ML estimates

V6SbC4N (R3m), (10-11) surface plane by an ML model of the study of adsorption in HSE06 (starting from r2SCAN's structures) => E_ads of OH (HSE06) -1.1 eV
Ba2InPaO6 (Fm-3m) by ML-r2SCAN => static εr 23
Sn2Cd2Na3KO8 (R-3) by ML-r2SCAN => formation enthalpy -1.7 eV/atom
SiP2 (Pnma), (110) surface plane by ML-RPBE => Ead of O using RPBE 0.3 eV
BaAs2O6 (C2/c), substitutional rubidium impurity at the barium site (Rb_{Ba}), in the growth that favours it most by ML-r2SCAN with HSE06 band edges (remark: further charges may be stable) => ΔHf (EF = E_VBM + Eg/2) 0.5 eV
Sr3SiO5 (101) on InGaP2 (112) [zincblende (110)] by ML-r2SCAN+rVV10 with HSE06 band edges => valence band lineup (Sr3SiO5 measured from InGaP2) -2.1 eV
CoAgCaF6 (Cc) by ML-HSE06 => predicted E_gap 2.0 eV
4H-SiC covered by a-Sc0.7Zr0.3O1.65 by ML-r2SCAN with hybrid band edges (remark: a learned potential made the glass; this method failed a lab check) => conduction band lineup (Sc0.7Zr0.3O1.65 measured from 4H-SiC) 0.5 eV
W7Rh3Zr14S48 (Amm2) by ML-r2SCAN+rVV10 => incompressibility 39 GPa
RbYS2 (10-11)/Bi2O2Se (103) interface, coincidence cell 2 by ML-r2SCAN+rVV10 (remark: this method failed a lab check) => separation work 0.6 J/m²
a-La0.43Zr0.35Al0.22O1.08N0.4 by ML-r2SCAN+rVV10 (remark: a learned potential made the glass) => E 102 GPa
HfGa2 on top of Ge (100) by ML-r2SCAN with HSE06 band edges (remark: this method failed a lab check) => electron injection barrier 0.4 eV
YB2 (10-11)/ZnSiN2 (100) interface by ML-r2SCAN+rVV10 (remark: this method failed a lab check) => separation work 2.6 J/m²
film of ScSe (100) on SrY2O4 (001) by ML-r2SCAN+rVV10 with HSE06 band edges (remark: this method failed a lab check) => electron injection barrier 0.8 eV
Al0.25Ga0.75Sb/In0.625Al0.375As on AlSb(001) by ML-HSE06 with spin–orbit coupling (remark: this method failed a lab check) => conduction band lineup (In0.625Al0.375As measured from Al0.25Ga0.75Sb) -0.6 eV
Al2Cu2Te3S (C2), substitutional nitrogen impurity at the tellurium site (N_{Te}) by ML-HSE06 (remark: further charges may be stable) => transition level ε(0/−) measured from the VBM 0.0 eV